Machine-learning estimates, not calculations

Task: estimate the surrogate DFT-HSE06 result for B_Si–Si_i in alpha-quartz SiO2.
Answer: complex binding energy (B_Si^{0} + Si_i^{+2} -> (B_Si–Si_i)^{+2}, positive means attraction) 2.57 eV

Q: What does ML-predicted DFT-HSE06 give for B_Ge–F_Ge in Ge (remark: shallow levels aren't counted)?
A: The (+1/0) defect level above the top of the valence band is 0.44 eV.

Task: estimate the ML-DFT-HSE06 result for Se_S–O_i in 2H-WS2.
Answer: complex binding energy (neutral defects, positive means attraction) 0 eV

Q: What does estimated DFT-HSE06 give for As on Hf's site next to Sc on Hf's site in HfZrO4 in Pc (an ordered alloy) (remark: shallow levels aren't counted)?
A: The (0/−2) defect level below the bottom of the conduction band is 2.02 eV.